The following values are all machine-learning estimates of the named functional's results, rather than calculations or measurements. Some random noise has been added.

The table lists the estimated r2SCAN best-site segregation energy (interface minus semiconductor interior) for IrSn on Si(001) with N on the Si sublattice at the interface (remark: an idealized interface) as -1.28 eV.
The estimated r2SCAN best-site segregation energy (interface minus semiconductor interior) for the Yb (fcc)/Si(110) heterointerface hosting one S atom in place of a host Si atom (remark: an idealized interface) is -2.88 eV.
The predicted work of separation after relaxation for Ru(0001) on B-ended NbB2(0001) (aluminium diboride structure) with N at 2/3 monolayer coverage trapped beneath the film (remark: this method has passed no lab check, and failed one on pairs that react), using estimated r2SCAN+rVV10, is 2.6 J/m².
Next is an empty Sb lattice site and H substituting for Sb side by side in zinc-blende GaSb (remark: all defects neutral), where estimated HSE06 puts the pairwise binding energy at about 1.8 eV.
